Machine-learning estimates, not calculations

TiO(001)/HfS₃(001) | estimated r²SCAN+rVV10 (remark: this method failed a lab check: work of separation) | work per unit area to separate the interface into two free surfaces: 2 J m⁻²
P212121 BaSiO3(001) on Fm-3m SnTe(100) | estimated r²SCAN+rVV10 | work per unit area to separate the interface into two free surfaces: 0.5 J m⁻²
P63/mmc Mg(0001) on I4/mmm ZrAl3(101) | estimated r²SCAN+rVV10 | work per unit area to separate the interface into two free surfaces: 1.8 J m⁻²
Cu(111) on GaPO4(01−12) (berlinite structure) | estimated r²SCAN+rVV10 (remark: this method failed a lab check: a work of adhesion's change between two substrates) | reversible work per unit area to separate the interface into two free surfaces: 0.9 J m⁻²
Y₄C₅(110)/CuAu(101) | estimated r²SCAN+rVV10 | work per unit area to separate the interface into two free surfaces: 2.1 J m⁻²
Bi(011̄5)/Na₃P(101̄0) | estimated r²SCAN+rVV10 (remark: this method failed a lab check: work of separation) | work per unit area to separate the interface into two free surfaces: 0.5 J m⁻²
Pm-3n V3Sb(110) on Pm-3m ZrRh3(111) | estimated r²SCAN+rVV10 | work per unit area to separate the interface into two free surfaces: 5 J m⁻²
Li₂Te(111)/Cu₂CdSnS₄(001) | estimated r²SCAN+rVV10 | work per unit area to separate the interface into two free surfaces: 0.5 J m⁻²
ThOTe(001)/Co₃O₄(100) | estimated r²SCAN+rVV10 | work per unit area to separate the interface into two free surfaces: 1.8 J m⁻²
YB₂(101̄1) with an AgMg(110) overlayer | estimated r²SCAN+rVV10 (remark: this method has passed no lab check, and failed one on pairs that react) | reversible work per unit area to separate the interface into two free surfaces: 1.9 J m⁻²
I4/mcm V5Si3(100) on I4/mmm In(001) | estimated r²SCAN+rVV10 | work per unit area to separate the interface into two free surfaces: 2.9 J m⁻²
PbI₂(0001)/AlAs(111)A | estimated r²SCAN+rVV10 | work per unit area to separate the interface into two free surfaces: 0.3 J m⁻²
Mg-terminated MgB₂(0001) with a Ce(111) overlayer | estimated r²SCAN+rVV10 (remark: this method has passed no lab check, and failed one on pairs that react) | reversible work per unit area to separate the interface into two free surfaces: 2 J m⁻²
KMgF₃(110) with a Ce(111) overlayer | estimated r²SCAN+rVV10 (remark: this method failed a lab check: a work of adhesion's change between two substrates) | reversible work per unit area to separate the interface into two free surfaces: 0.8 J m⁻²
Ni₃S₂(011̄2)/Si(110) | estimated r²SCAN+rVV10 (remark: this method failed a lab check: work of separation) | work per unit area to separate the interface into two free surfaces: 3.1 J m⁻²
Fm-3m SrO(100) on Fm-3m RbF(100) | estimated r²SCAN+rVV10 | work per unit area to separate the interface into two free surfaces: 0.3 J m⁻²